Learned estimates of DFT results for real and hypothetical materials (not simulated directly).

When the (10-10) surface of RbKZrF6 (space group P-31c) (from the bulk band edges) is calculated with ML-r2SCAN meta-GGA, the VBM depth below vacuum is 8.28 eV.
When the (011) surface of Y4Al2O9 (space group P21/c) (from the bulk band edges) is calculated with ML-r2SCAN meta-GGA, the VBM depth below vacuum is 6.34 eV.
We ran ML-r2SCAN+U on Pt(TiO)₂(PO₄)₂ (010) (space group #14) (from the bulk band edges) and found that its VBM depth below vacuum is 6.56 eV.
When K₂NaNi₃H₉ (10-11) (space group #166) (from the bulk band edges) is calculated with ML-r2SCAN meta-GGA, the VBM depth below vacuum is 3.38 eV.
When Sr₃Y₃SbSe₉ (001) (space group #11) (from the bulk band edges) is calculated with ML-r2SCAN+rVV10, the VBM depth below vacuum is 5.04 eV.
We ran ML-HSE06 hybrid DFT on dicadmium stannate (100) (space group #61) (from the bulk band edges) and found that its VBM depth below vacuum is 6.94 eV.
When the (100) surface of Y2OTe2 (space group P21/c) (from the bulk band edges) is calculated with ML-HSE06 hybrid DFT, the VBM depth below vacuum is 5.07 eV.
We ran ML-r2SCAN meta-GGA on the (100) surface of LuRuO3 (space group Pnma) (from the bulk band edges) and found that its VBM depth below vacuum is 4.41 eV.
We ran ML-r2SCAN meta-GGA on C₆H₁₈Cl₂N₂O₄ (01-1) (space group #1) (from the bulk band edges) and found that its VBM depth below vacuum is 6.60 eV.
We ran ML-r2SCAN meta-GGA on La₃Fe₅O₁₂ (120) (space group #1) (from the bulk band edges) and found that its VBM depth below vacuum is 5.21 eV.
When SrMg₁₄VO₁₆ (001) (space group #47) (from the bulk band edges) is calculated with ML-HSE06 hybrid DFT, the VBM depth below vacuum is 2.65 eV.
We ran ML-r2SCAN meta-GGA on the (100) surface of Zn4B6O12S (space group I-43m) (from the bulk band edges) and found that its VBM depth below vacuum is 8.05 eV.
When CsFe₂N₇Se₆ (010) (space group #2) (from the bulk band edges) is calculated with ML-r2SCAN meta-GGA, the VBM depth below vacuum is 4.76 eV.
When Mg₂ZnO₃ (100) (space group #70) (from the bulk band edges) is calculated with ML-r2SCAN+rVV10, the VBM depth below vacuum is 5.36 eV.
When Ag₂PdO₂ (001) (space group #71) (from the bulk band edges) is calculated with ML-HSE06 hybrid DFT, the VBM depth below vacuum is 5.42 eV.
We ran ML-HSE06 hybrid DFT on the (10-2) surface of NaPO3 (space group P21/c) (from the bulk band edges) and found that its VBM depth below vacuum is 8.22 eV.